Machine-learning estimates, not calculations

Crystal	Method	Remark	Interfacial work of separation [J m-2]
tetragonal TiAl3(112)/fcc Cu(111) interface	estimated r2SCAN+rVV10	-	3.19
fcc Cu(100)/cubic Na2Se(110) interface	estimated r2SCAN+rVV10	this method failed a lab check: work of separation	0.93